Machine-learning estimates, not calculations

According to ML-estimated HSE06, Na_Hf-S_O in monoclinic HfO2 (remark: shallow levels aren't counted) has a trap level Et − Ev (+3/+1) of 1.74 eV.